Surrogate-model predictions

m-hafnium dioxide, complex of Hf-site Li and Hf-site Ni (Li_Hf–Ni_Hf)
functional: estimated HSE06
remark: shallow levels aren't counted
transition level above valence band (-3/-5): 2.52 eV